Ta2Se contact to single-layer Bi2Te3; ML-r2SCAN+rVV10; unrelaxed work of separation W_sep 0.30 J/m^2
Ti(11-20) contact to single-layer WSe2; ML-r2SCAN+rVV10; unrelaxed work of separation W_sep 1.73 J/m^2
monolayer HfSe2 on Ru(0001); ML-r2SCAN+rVV10; unrelaxed work of separation W_sep 1.37 J/m^2
Ru(10-11) contact to single-layer SnS2; ML-r2SCAN+rVV10; unrelaxed work of separation W_sep 7.18 J/m^2
CuZn(110) contact to single-layer GaSe; ML-r2SCAN+rVV10; unrelaxed work of separation W_sep 0.35 J/m^2
W(100) contact to single-layer PbI2; ML-r2SCAN+rVV10; unrelaxed work of separation W_sep 2.56 J/m^2
Re(0001) contact to single-layer PbI2; ML-r2SCAN+rVV10; unrelaxed work of separation W_sep 0.68 J/m^2
MoSi2(110) contact to single-layer WSi2N4; ML-r2SCAN+rVV10; unrelaxed work of separation W_sep 0.37 J/m^2
Cr(100) contact to single-layer GaTe; ML-r2SCAN+rVV10; unrelaxed work of separation W_sep 3.29 J/m^2
Hf(10-10) contact to single-layer antimonene; ML-r2SCAN+rVV10; unrelaxed work of separation W_sep 4.50 J/m^2
ZrC(100) contact to single-layer WSe2; ML-r2SCAN+rVV10; unrelaxed work of separation W_sep 0.49 J/m^2
As(01-12) contact to single-layer α-In2Se3 (tetrahedral In down); ML-r2SCAN+rVV10; unrelaxed work of separation W_sep 0.28 J/m^2
Pd(110) contact to single-layer Bi2Te3; ML-r2SCAN+rVV10; unrelaxed work of separation W_sep 2.61 J/m^2
CuZn(110) contact to single-layer PdSe2; ML-r2SCAN+rVV10; unrelaxed work of separation W_sep 1.86 J/m^2
Ti2CCl2 contact to single-layer BiOCl; ML-r2SCAN+rVV10; unrelaxed work of separation W_sep 0.22 J/m^2
monolayer SnSe on IrO2(110); ML-r2SCAN+rVV10; unrelaxed work of separation W_sep 2.49 J/m^2
Cu(111) contact to single-layer WS2; ML-r2SCAN+rVV10; unrelaxed work of separation W_sep 0.83 J/m^2
Pt(110) contact to single-layer MoSe2; ML-r2SCAN+rVV10; unrelaxed work of separation W_sep 1.51 J/m^2
1T-TaS2 contact to single-layer Bi2Te3; ML-r2SCAN+rVV10; unrelaxed work of separation W_sep 0.28 J/m^2
monolayer WSSe (S side down) on Mg(10-10); ML-r2SCAN+rVV10; unrelaxed work of separation W_sep 0.56 J/m^2
Cu(110) contact to single-layer ZrNCl; ML-r2SCAN+rVV10; unrelaxed work of separation W_sep 0.51 J/m^2
Ag(111) contact to single-layer MoSi2N4; ML-r2SCAN+rVV10; unrelaxed work of separation W_sep 0.45 J/m^2
Sc(0001) contact to single-layer antimonene; ML-r2SCAN+rVV10; unrelaxed work of separation W_sep 3.53 J/m^2
Pt(111) contact to single-layer BiOBr; ML-r2SCAN+rVV10; unrelaxed work of separation W_sep 0.48 J/m^2